Estimated by a model fitted to DFT

Compound & Symmetry & Case & Functional & Remark & Result \\
\hline
4H-SiC & - & complex formed by a vanadium-for-C substitution and a Cl-for-C substitution & surrogate DFT-HSE06 & - & pair binding energy for Cl_C^{×} + vanadium_C′ → (Cl_C–vanadium_C)′ (positive = bound) 0.84 eV \\
monoclinic HfO2 & - & single C interstitial and Cu at an interstitial site on neighbouring sites & estimated HSE06 & shallow levels aren't counted & transition level below conduction band (+3/+1) 3.01 eV \\
α-Al2O3 & R-3c & Si on Al's site next to Sr on Al's site & estimated HSE06 & - & energy released by the reaction Si_Al(+1) + Sr_Al(+1) → Si_Al–Sr_Al(+2) 0.1 eV \\
monoclinic ZrO2 & P21/c & Sr_Zr-W_Zr complex & estimated HSE06 & shallow levels aren't counted & 0/-1 ionization level above the VBM 3.4 eV \\